Estimates for ideal, clean interfaces

ML-predicted r2SCAN+rVV10 run on P63/mmc Ti(0001) on P63/mcm Sc5Ge3(10-10) finished: W_sep = 3.56 J/m^2
ML-predicted r2SCAN+rVV10 run on tetragonal zinc tin phosphide (100) on top of cubic perovskite rubidium germanium iodide (100) finished: W_sep = 0.63 J/m^2
ML-predicted r2SCAN+rVV10 run on CdI2-type palladium ditelluride (0001) on top of rhombohedral Ba₂PCl(0001) (remark: this method failed a lab check: work of separation) finished: W_sep = 0.26 J/m^2
ML-predicted r2SCAN+rVV10 run on tetragonal Nb₄N₅(100) on top of zircon-type terbium arsenate (100) (remark: this method failed a lab check: work of separation) finished: W_sep = 1.61 J/m^2